Estimated by a model fitted to DFT

| Crystal | Space group | System | Functional | Remark | Result |
|---|---|---|---|---|---|
| HfO2 | Pca21 | one Zr atom in place of a host Hf atom adjacent to Hf at a site normally held by O | ML-HSE06 | shallow levels aren't counted | transition level above valence band (+1/0) 3.79 eV |
| 2H-AlN | - | complex of substitutional Ca on the Al sublattice and an extra, interstitial Na atom | surrogate HSE06 | shallow levels aren't counted | transition level above valence band (+1/0) 0.65 eV |
| 4H-SiC | - | Ni_i defect and Bi substituting for Si side by side | ML-estimated HSE06 | - | binding energy (positive if they attract) (Bi_Si(+1) + Ni_i(0) → Bi_Si–Ni_i(+1)) 0.23 eV |
| HfZrO4 | Pc | single W atom replacing Hf as a nearest neighbour of one Cu atom in an interstitial position, an ordered alloy | ML-predicted HSE06 | shallow levels aren't counted | transition level above valence band (+3/+2) 2.95 eV |